Y(0001) on NiGe(011) (MnP structure) | ML-r2SCAN+rVV10 (remark: this method failed a lab check) | work of separation W_sep: 3.25 J/m^2
Sc3O2F5 (space group Pnma) | ML-HSE06 | estimated VBM–CBM gap: 6.72 eV
Al3Cu (space group I4/mmm), (105) surface | ML-RPBE | H adsorption energy (RPBE): 0.00 eV
Ag2ZrS3 (space group Cc), temperature: 300 | ML-r2SCAN+rVV10 | isotropic average of the lattice thermal conductivity tensor at 300 K without isotopic disorder (phonon Boltzmann equation, r2SCAN meta-GGA): 0.49 W/mK
a-Ta25Si5.7B2.7O44N22.7 | ML-r2SCAN+rVV10 (remark: a learned potential made the glass) | Young's modulus (Y): 119 GPa
Os23B6 (111) (space group Fm-3m) | ML-BEEF-vdW, on RPBE's structures | energy of adsorption E_ad of oxygen at the BEEF-vdW level: -0.34 eV
Y4ZrRh6Ge6 (space group Im-3m) | ML-r²SCAN | ΔE_f: -0.99 eV/atom
hexagonal BeO(11-20) deposited on trigonal Si3N4(10-10) | ML-r2SCAN+rVV10 (remark: this method failed a lab check) | work of separation W_sep: 1.85 J/m^2
a-Si26.1La5.6Al3.1O65.2 | ML-r2SCAN with HSE06's shift (remark: a learned potential made the glass; this method failed a lab check) | estimated E_Tauc: 6.63 eV
Fm-3m NdSe(100) on Fm-3m PbSe(100) | ML-r2SCAN+rVV10 with HSE06 band edges (remark: this method failed a lab check; 4f levels left out) | barrier height Φ_Bn: -0.72 eV
K8PbTe6 (space group P-3m1) | ML-r2SCAN+rVV10 | bulk modulus B_0: 15.9 GPa
In2SnO4 (space group P-3) | ML-r2SCAN+rVV10 | bulk modulus B_0: 52 GPa